{"compound": "tetragonal Sc5NiGa4", "space_group": "P4/mmm", "method": "ML-r²SCAN", "plasma frequency ω_p [eV]": 3.5}
{"compound": "monoclinic NiRuGa", "space_group": "C2/m", "method": "ML-r²SCAN", "plasma frequency ω_p [eV]": 3.8}
{"compound": "tetragonal Ti2MnNi2Al5", "space_group": "P4/mbm", "method": "ML-r²SCAN", "plasma frequency ω_p [eV]": 2.4}
{"compound": "Sc14FeCo7Cu7GeC7", "space_group": "I-4m2", "method": "ML-r²SCAN", "plasma frequency ω_p [eV]": 1.6}
{"compound": "orthorhombic Pd3Cu2Ca", "space_group": "Cmmm", "method": "ML-r²SCAN", "plasma frequency ω_p [eV]": 4.7}
{"compound": "monoclinic Ca2UTiY6", "space_group": "C2/m", "method": "ML-r2SCAN+rVV10", "plasma frequency ω_p [eV]": 1.5}
{"compound": "tetragonal YRh2Ge2", "space_group": "I4/mmm", "method": "ML-r²SCAN", "plasma frequency ω_p [eV]": 4.1}
{"compound": "trigonal LaPdAg2", "space_group": "P31m", "method": "ML-r2SCAN+rVV10", "plasma frequency ω_p [eV]": 3.9}
{"compound": "orthorhombic Cu5InO4", "space_group": "I222", "method": "ML-r²SCAN", "plasma frequency ω_p [eV]": 0.5}
{"compound": "tetragonal MoPd2In", "space_group": "P4/mmm", "method": "ML-r²SCAN", "plasma frequency ω_p [eV]": 5.6}
{"compound": "tetragonal KNaTaWO6", "space_group": "P4/mmm", "method": "ML-r²SCAN", "plasma frequency ω_p [eV]": 3.7}
{"compound": "Sr16Mg4BiSb", "space_group": "C2/m", "method": "ML-r²SCAN", "plasma frequency ω_p [eV]": 1.5}
{"compound": "tetragonal Ba8Pt", "space_group": "I4/mmm", "method": "ML-r²SCAN", "plasma frequency ω_p [eV]": 1.7}
{"compound": "orthorhombic Sc3Rh2Sb3", "space_group": "Cmcm", "method": "ML-r²SCAN", "plasma frequency ω_p [eV]": 2.4}
{"compound": "tetragonal Li3Fe3CoNiP7", "space_group": "P4/mmm", "method": "ML-r²SCAN", "plasma frequency ω_p [eV]": 3.1}
{"compound": "rhombohedral NiInGe", "space_group": "R3m", "method": "ML-r²SCAN", "plasma frequency ω_p [eV]": 6.5}